# Neural-network predictions for materials that may not exist (not calculations)

ML-r²SCAN+U gives a neutral magnesium vacancy in Ca<sub>2</sub>MgIrO<sub>6</sub> (#14) (Mg-rich) a change in net magnetisation of 0.03 Bohr magnetons.

ML-r2SCAN gives a neutral oxygen vacancy in orthorhombic ZnTa<sub>2</sub>O<sub>6</sub> (O-rich) a change in net magnetisation of 0.01 Bohr magnetons.

ML-r2SCAN predicts that a neutral rhodium vacancy in HfRhAl (#190) (Rh-rich) has a change in net magnetisation of 0.00 Bohr magnetons.

ML-r2SCAN gives a neutral F vacancy in PbZnH6F12 (R-3) (F-rich) a change in net magnetisation of 0.99 Bohr magnetons.